Task: estimate the ML-r2SCAN+rVV10 result for Zn5Cd5Te3Se2S5 [P3m1] (at 300 K).
Answer: phonon thermal conductivity of the isotopically pure crystal 4.0 W m-1 K-1

Q: What does ML-r2SCAN meta-GGA give for Y4Cu6MnS10 [P-1] (at 300 K)?
A: The phonon thermal conductivity of the isotopically pure crystal is 0.97 W m-1 K-1.

Task: estimate the ML-r2SCAN meta-GGA result for CrP$_2$O$_6$ [C2/c] (T/K = 300).
Answer: phonon thermal conductivity of the isotopically pure crystal 3.4 W m-1 K-1

Q: What does ML-r2SCAN meta-GGA give for SrGd2Mg9Be3S16 [Cm] (temperature: 300)?
A: The lattice contribution to the thermal conductivity at 300 K (directional average, single isotope per element, r2SCAN + BTE) is 1.87 W m-1 K-1.

Q: What does ML-r2SCAN+rVV10 give for YBiOSe$_2$ [P4/nmm] (T/K = 300)?
A: The phonon thermal conductivity of the isotopically pure crystal is 3.6 W m-1 K-1.

Task: estimate the ML-r2SCAN meta-GGA result for TeAlAs [P$\bar{3}$m1] (temperature: 300).
Answer: lattice contribution to the thermal conductivity at 300 K (directional average, single isotope per element, r2SCAN + BTE) 10.8 W m-1 K-1

Q: What does ML-r2SCAN+U give for MoTeO$_6$ [C2/c] (T/K = 300)?
A: The phonon thermal conductivity of the isotopically pure crystal is 21.2 W m-1 K-1.

Q: What does ML-r2SCAN meta-GGA give for Ca$_3$MgSe$_4$ [Pmmm]?
A: The lattice contribution to the thermal conductivity at 300 K (directional average, single isotope per element, r2SCAN + BTE) is 5.3 W m-1 K-1.

Task: estimate the ML-r2SCAN+U result for Ca$_3$Fe$_3$NbSi$_2$O$_{14}$ [P321] (T/K = 300).
Answer: phonon thermal conductivity of the isotopically pure crystal 1.03 W m-1 K-1

Task: estimate the ML-r2SCAN+U result for Mn2Br3F [C2/m] (at 300 K).
Answer: phonon thermal conductivity of the isotopically pure crystal 1.76 W m-1 K-1

Q: What does ML-r2SCAN+rVV10 give for TlAlTe$_2$ [I4/mcm]?
A: The lattice contribution to the thermal conductivity at 300 K (directional average, single isotope per element, r2SCAN + BTE) is 0.73 W m-1 K-1.

Task: estimate the ML-r2SCAN meta-GGA result for GdBiO$_4$ [P2$_1$/c] (T/K = 300).
Answer: phonon thermal conductivity of the isotopically pure crystal 3.23 W m-1 K-1